# Machine-learning estimates for known or invented materials

crystal; space group; theory; σ_abs/V for a small spherical nanoparticle in water at λ = 400–700 nm [μm²/μm³]
Ac3Au6Mg3Ni2Zn3; No. 189; ML-r²SCAN; 22.1
HfLaP2; No. 166; ML-r²SCAN; 12.1
MgRh6Sb4; P-6m2; ML-r²SCAN; 14.1
Ag3BaGe3La2Ta6; No. 64; ML-r²SCAN; 15.5
PdAuAg4; C2/m; ML-r²SCAN; 30.3
Zn3Cu8In; R3m; ML-r²SCAN; 19.1
Pr3Mg5; Cmmm; ML-r²SCAN; 19.0
Co4Ge; No. 87; ML-r²SCAN; 17.9
Au3CaNi2; No. 12; ML-r²SCAN; 19.5
GaInMg; No. 216; ML-r²SCAN; 6.66
MgRh5Y4; No. 123; ML-r²SCAN; 24.5
Co4LaSr; No. 44; ML-r²SCAN; 14.1
Tc4Co7Ge6; Im-3m; ML-r²SCAN; 11.5
Cu2InSnTe4; No. 121; ML-r2SCAN+rVV10; 9.2
InPtTb; No. 189; ML-r²SCAN; 14.6
Sc3Mn12Fe13Ni3; P6/mmm; ML-r²SCAN; 13.6
ScTiBiIr6Rh11; C2; ML-r²SCAN; 8.33
Ge2W9O27; Cm; ML-r2SCAN+U; 12.9
Ca3Zr3Tl5As7; Pm; ML-r²SCAN; 11.3
Mg3AlN; Pm-3m; ML-r²SCAN; 25.7
Cu4Sr5Zn; No. 123; ML-r²SCAN; 32.0
Zr4As3Bi; R-3m; ML-r²SCAN; 14.6
Sn2Y3; No. 127; ML-r²SCAN; 17.2
BaNiSr4; No. 160; ML-r²SCAN; 47.6
Cs2Cu5LiSe6; No. 134; ML-r²SCAN; 5.79
Ga4S4Sc3Tm; No. 62; ML-r²SCAN; 17.0
AuGa12Sn3; No. 83; ML-r²SCAN; 4.87
Cu10HfSr; No. 47; ML-r²SCAN; 23.0
BaCd4Ir2; No. 136; ML-r²SCAN; 17.4
In5La4Pd2; No. 10; ML-r²SCAN; 21.1
CoLa2Mn2NiSi8; No. 187; ML-r²SCAN; 11.5
BaGa3Ru; No. 221; ML-r²SCAN; 9.8